* In₀.₁₂₅Al₀.₇₅Ga₀.₁₂₅As/GaP₀.₃₇₅As₀.₆₂₅ heterostructure, pseudomorphic on GaAs(001): ML-HSE06+SOC (remark: this method failed a lab check) CBO (GaAs₀.₆₂₅P₀.₃₇₅ relative to In₀.₁₂₅Al₀.₇₅Ga₀.₁₂₅As) 0.01 eV
* Mg₀.₆₂₅Zn₀.₃₇₅S/Ge heterostructure, pseudomorphic on GaAs(001): ML-HSE06+SOC (remark: this method failed a lab check) CBO (Ge relative to Zn₀.₃₇₅Mg₀.₆₂₅S) -0.31 eV
* In0.375Al0.375Ga0.25As/In0.3125Ga0.6875As0.3125P0.6875 on InP(001): ML-HSE06+SOC (remark: this method failed a lab check) CBO (In₀.₃₁₂₅Ga₀.₆₈₇₅As₀.₃₁₂₅P₀.₆₈₇₅ relative to In₀.₃₇₅Al₀.₃₇₅Ga₀.₂₅As) 0.00 eV
* Zn₀.₄₃₇₅Hg₀.₅₆₂₅S/ZnSe₀.₅₆₂₅S₀.₄₃₇₅ heterostructure, pseudomorphic on ZnSe(110): ML-HSE06+SOC (remark: this method failed a lab check) CBO (ZnS₀.₄₃₇₅Se₀.₅₆₂₅ relative to Hg₀.₅₆₂₅Zn₀.₄₃₇₅S) 1.06 eV
* InAs/CdTe₀.₅Se₀.₅ heterostructure, pseudomorphic on GaAs(110): ML-HSE06+SOC (remark: this method failed a lab check) CBO (CdSe₀.₅Te₀.₅ relative to InAs) 0.14 eV
* Ga₀.₉₃₇₅Al₀.₀₆₂₅As/Ga₀.₁₈₇₅Al₀.₈₁₂₅As heterostructure, pseudomorphic on AlAs₀.₈₁₂₅P₀.₁₈₇₅(001): ML-HSE06+SOC (remark: this method failed a lab check) CBO (Al₀.₈₁₂₅Ga₀.₁₈₇₅As relative to Al₀.₀₆₂₅Ga₀.₉₃₇₅As) 0.10 eV
* In₀.₈₇₅Ga₀.₁₂₅As₀.₇₅P₀.₂₅/Al₀.₆₈₇₅Ga₀.₃₁₂₅As heterostructure, pseudomorphic on GaAs(001): ML-HSE06+SOC (remark: this method failed a lab check) CBO (Ga₀.₃₁₂₅Al₀.₆₈₇₅As relative to In₀.₈₇₅Ga₀.₁₂₅As₀.₇₅P₀.₂₅) 0.77 eV
* GaSb₀.₅As₀.₅/GaP₀.₅As₀.₅ heterostructure, pseudomorphic on GaAs(110): ML-HSE06+SOC (remark: this method failed a lab check) CBO (GaAs₀.₅P₀.₅ relative to GaAs₀.₅Sb₀.₅) 0.16 eV
* In0.0625Al0.125Ga0.8125N/Mg0.3125Zn0.6875O on Al0.0625Ga0.9375N(0001): ML-HSE06+SOC (remark: this method failed a lab check) CBO (Mg₀.₃₁₂₅Zn₀.₆₈₇₅O relative to In₀.₀₆₂₅Al₀.₁₂₅Ga₀.₈₁₂₅N) 0.08 eV
* Ga₀.₁₂₅In₀.₈₇₅P/In₀.₅₆₂₅Ga₀.₄₃₇₅As₀.₆₂₅P₀.₃₇₅ heterostructure, pseudomorphic on InP(001): ML-HSE06+SOC (remark: this method failed a lab check) CBO (In₀.₅₆₂₅Ga₀.₄₃₇₅As₀.₆₂₅P₀.₃₇₅ relative to In₀.₈₇₅Ga₀.₁₂₅P) -0.17 eV
* CdS₀.₃₇₅Se₀.₅₆₂₅Te₀.₀₆₂₅/GaSb heterostructure, pseudomorphic on ZnTe(001): ML-HSE06+SOC (remark: this method failed a lab check) CBO (GaSb relative to CdS₀.₃₇₅Se₀.₅₆₂₅Te₀.₀₆₂₅) 0.67 eV
* Ga₀.₆₈₇₅In₀.₃₁₂₅As/GaSb₀.₄₃₇₅P₀.₅₆₂₅ heterostructure, pseudomorphic on GaAs(001): ML-HSE06+SOC (remark: this method failed a lab check) CBO (GaP₀.₅₆₂₅Sb₀.₄₃₇₅ relative to In₀.₃₁₂₅Ga₀.₆₈₇₅As) 0.65 eV